Machine-learning estimates, not calculations

ZrRh₃(100)/AgAlSe₂(101) stack
functional: ML-estimated r²SCAN+rVV10
remark: this method failed a lab check: work of separation
work of separation: 2.33 J/m²

tetragonal YSi₂(103)/LaSe(100) stack
functional: ML-estimated r²SCAN+rVV10
work of separation: 1.15 J/m²

B₁₃C₂(011̄5)/NdHg(111) stack
functional: ML-estimated r²SCAN+rVV10
work of separation: 3.05 J/m²

LaTe(100)/LuPO₄(110) stack
functional: ML-estimated r²SCAN+rVV10
remark: this method failed a lab check: work of separation
work of separation: 0.62 J/m²